Rough figures, taken from calculations and perturbed at random

1. polar orthorhombic HfO2 (Pca21), F on O's site next to Y on Hf's site: approximate HSE06 ε(+1/0) referenced to the valence band edge 0.25 eV